{"formula": "Sr3Ca3Ga4Fe4O18", "sg": "P4_2/m", "xc": "ML-r2SCAN", "static εr": 17.7}
{"formula": "Ba3MnTe2O9", "sg": "P-3m1", "xc": "ML-r2SCAN", "modulus of elasticity in shear [GPa]": 70}
{"formula": "amorphous SiO2/HfO2 stack with an oxide layer whose cations are 50% lutetium and 50% radium", "xc": "ML-r2SCAN", "remark": "a learned potential made the glass; this method failed a lab check; the HfO2 is largely crystalline", "Vt shift [V]": -0.687}
{"formula": "Ba2Fe5Sn4", "sg": "Fmmm", "case": "(010) surface", "xc": "an ML model of the study of adsorption in HSE06 (starting from r2SCAN's structures)", "adsorption energy E_ads of F at the HSE06 level [eV]": -2.03}
{"formula": "Y4AlS3", "sg": "Pm-3m", "xc": "ML-r2SCAN", "estimated bandgap [eV]": 0.00}
{"formula": "NiSi on 4H-SiC(0001)", "xc": "ML-r2SCAN with HSE06 band edges", "remark": "this method failed a lab check", "electron Schottky barrier [eV]": 1.47}
{"formula": "bcc Cr(110)/trigonal BaMg2P2(0001) interface", "xc": "ML-r2SCAN+rVV10", "remark": "this method failed a lab check", "separation work [J/m2]": 1.79}
{"formula": "SrPSe3", "sg": "R-3", "case": "(10-14) surface, from the bulk band edges", "xc": "ML-r2SCAN+rVV10", "E_vac − E_VBM [eV]": 5.80}
{"formula": "Hf2Si/InAs(110) stack", "xc": "ML-r2SCAN", "interface energy [J/m2]": 0.62}
{"formula": "LiSeF5", "sg": "P1", "xc": "ML-HSE06", "electronic dielectric constant": 2.09}
{"formula": "Sr0.5Pb0.5Sn0.75Ti0.25O3/AgTaO3 on K0.5Na0.5Ta0.25Nb0.75O3(001)", "xc": "an ML model of a dielectric-dependent hybrid + SOC", "remark": "this method failed a lab check", "conduction band offset (AgTaO3 relative to Sr0.5Pb0.5Sn0.75Ti0.25O3) [eV]": -0.88}
{"formula": "KSc6Hf2N9", "sg": "P-3m1", "case": "nitrogen vacancy diffusion, ion charge: -3, path: the easiest", "xc": "ML-HSE06 on a learned potential's paths", "migration barrier [eV]": 2.29}